We note that KY(TeO₄)₂ has an ML-estimated refractive index of 1.9. We note that Mg₂HgSe₃ has an ML-estimated fundamental gap of 1.3 eV. We note that Cs₄Sn₁.₆₈Te₁.₃₂I₁₂Pb has an ML-estimated average volume per atom of 46.2 Å^3. We note that orthorhombic Bi₂S₀.₁₈Se₂.₈₂ (Pnma) has an ML-estimated fundamental gap of 0.66 eV. We note that Na12ZnFe4O11 has an ML-estimated polycrystalline bulk modulus of 69 GPa. We note that Sr₂Ta₀.₆Sb₀.₄RhO₆ has an ML-estimated fundamental gap of 2.3 eV. We note that cubic Ag₀.₉₄Tl₀.₀₆BiSe₁.₆S₀.₂Te₀.₂ (Fm-3m) has an ML-estimated lattice constant a of 5.846 Å. We note that Hg₄P₂I₃ has an ML-estimated fundamental gap of 1.8 eV. We note that OsC₂ has an ML-estimated average volume per atom of 9.81 Å^3. We note that Al₀.₈₅Ga₀.₁₅N has an ML-estimated polycrystalline bulk modulus of 205 GPa. We note that Ca0.1Sr0.9F2 has an ML-estimated thermal conductivity of 6.3 W/(m K). We note that Cs₁.₈Rb₀.₂In₃ has an ML-estimated fundamental gap of 0.71 eV.